Surrogate-model predictions

| Crystal | Case | Functional | Reaction energy gain for Si_O(-2) + v_O(+1) → Si_O–v_O(-1) [eV] |
|---|---|---|---|
| baddeleyite-type HfO2 | Si substituting for O paired with a V_O vacancy | ML-estimated HSE06 | 1.66 |